Estimated by a model fitted to DFT

[ML-r2SCAN+rVV10] tetragonal Hf2Si(101)/monoclinic Ta2O5(110) interface (remark: this method failed a lab check: work of separation): work of separation = 2.1 J/m²
[ML-r2SCAN+rVV10] hexagonal CaAgAs(10-10)/cubic SrSe(100) interface: work of separation = 0.8 J/m²
[ML-r2SCAN+rVV10] RuAl(110) on Mo-ended SrMoO3(001) (cubic perovskite structure) (remark: this method has passed no lab check, and failed one on pairs that react): work of separation = 2.6 J/m²
[ML-r2SCAN+rVV10] cubic HfN(100)/tetragonal CoSn2(101) interface: work of separation = 1.9 J/m²
[ML-r2SCAN+rVV10] tetragonal HfH2(101)/orthorhombic AlInN2(010) [wurtzite (10-10)] interface (remark: this method failed a lab check: work of separation): work of separation = 2.7 J/m²
[ML-r2SCAN+rVV10] rutile RuO2(100)/pyrite-type PdSb2(100) interface: work of separation = 1.1 J/m²
[ML-r2SCAN+rVV10] rhombohedral B6P(10-11)/SnSe(100) (Pnma) interface: work of separation = 1.3 J/m²
[ML-r2SCAN+rVV10] hexagonal Co(10-10)/orthorhombic VB(010) interface: work of separation = 5.6 J/m²